Surrogate-model predictions

[ML-predicted r2SCAN+rVV10] Fm-3m DyH2(111) on Pmmn Cu3Sn(100): separation work = 1.78 J/m²
[ML-predicted r2SCAN+rVV10] CuZn(110)/VB(111) (remark: this method has passed no lab check, and failed one on pairs that react): ideal work of separation (W_sep) = 3.41 J/m²
[ML-predicted r2SCAN+rVV10] Ti(0001) on MoN(10−11) (δ-MoN structure) (remark: this method has passed no lab check, and failed one on pairs that react): ideal work of separation (W_sep) = 5.39 J/m²
[ML-predicted r2SCAN+rVV10] film of hexagonal Nb4AlC3(0001) on orthorhombic BiNbO4(010) (remark: this method failed a lab check: work of separation): separation work = 1.7 J/m²
[ML-predicted r2SCAN+rVV10] film of orthorhombic TiSi(001) on tetragonal SrAu2O4(112) (remark: this method failed a lab check: work of separation): separation work = 3.64 J/m²
[ML-predicted r2SCAN+rVV10] film of cubic LuPd(100) on tetragonal NbAs(101): separation work = 3.37 J/m²
[ML-predicted r2SCAN+rVV10] film of tetragonal MgSiAs2(101) on cubic TiPtGe(110): separation work = 2.1 J/m²
[ML-predicted r2SCAN+rVV10] film of hexagonal Hf5Si3(10-10) on orthorhombic YGe(111): separation work = 2.42 J/m²
[ML-predicted r2SCAN+rVV10] film of cubic MgAg(111) on hexagonal Zr3Al3C5(0001): separation work = 2 J/m²
[ML-predicted r2SCAN+rVV10] film of ζ-Fe2N-type W2C(111) on rutile-type RuO2(110): separation work = 4.08 J/m²
[ML-predicted r2SCAN+rVV10] Sr(001) on YAlO3(001) (orthorhombic perovskite structure) (remark: this method failed a lab check: a work of adhesion's change between two substrates): ideal work of separation (W_sep) = 0.86 J/m²
[ML-predicted r2SCAN+rVV10] film of tetragonal Pd4S(110) on monoclinic SrGeO3(11-1) (remark: this method failed a lab check: work of separation): separation work = 0.99 J/m²
[ML-predicted r2SCAN+rVV10] Cmce P(010) on F-43m BeTe(110): separation work = 0.22 J/m²
[ML-predicted r2SCAN+rVV10] film of fcc Cu(111) on hexagonal Ru(0001): separation work = 3.94 J/m²
[ML-predicted r2SCAN+rVV10] film of cubic Cu3TaSe4(110) on cubic AlP(100): separation work = 0.82 J/m²
[ML-predicted r2SCAN+rVV10] P63/mcm Hf5Ge3(10-10) on P63/mmc LiO(10-10) (remark: this method failed a lab check: work of separation): separation work = 5.64 J/m²
[ML-predicted r2SCAN+rVV10] film of tetragonal TiGa3(101) on tetragonal SnO2(101) (remark: this method failed a lab check: work of separation): separation work = 2.56 J/m²
[ML-predicted r2SCAN+rVV10] film of tetragonal SnO(001) on tetragonal Bi2O2Se(103): separation work = 0.41 J/m²
[ML-predicted r2SCAN+rVV10] film of tetragonal CuBSe2(101) on chalcopyrite CaGeN2(001): separation work = 1.47 J/m²
[ML-predicted r2SCAN+rVV10] I-42d ZnSiAs2(110) on I4/mcm AgAuF4(110): separation work = 1.65 J/m²
[ML-predicted r2SCAN+rVV10] film of cubic YB12(100) on cubic ScSe(100): separation work = 2.11 J/m²
[ML-predicted r2SCAN+rVV10] film of body-centered cubic W(100) on monoclinic Pt3Si(10-1): separation work = 5.18 J/m²
[ML-predicted r2SCAN+rVV10] Pnma Pt2Ge3(100) on P41212 Ti5Si4(100): separation work = 3.79 J/m²
[ML-predicted r2SCAN+rVV10] film of tetragonal ZnP2(001) on monoclinic ScNbO4(110): separation work = 0.63 J/m²